Estimates, from a fitted model

Columns: ML-estimated highest phonon frequency [THz]; ML-estimated rigidity [GPa]; ML-estimated melting temperature [K]; ML-estimated enthalpy of formation from the elements [eV/atom]; ML-estimated coefficient of thermal conductivity [W/(m K)]
CsBr0.9Cl0.1 2.78 8 889 -2.12 0.71
Ag2I 4.28 9 913 -0.16 4.79
LiSeC 43.4 10 777 -0.33 2.57
NdAgAs2S6 11.9 19 972 -0.71 0.70
Tl6TeI4 3.30 8 727 -0.52 0.313
NaBN4H8 (P4/n, tetragonal) 116 13 571 -0.45 1.96
Zn3Cs3S4ClO16 37.9 17 987 -1.88 1.08
Rb2AgTbCl6 8.79 10 901 -2.12 0.53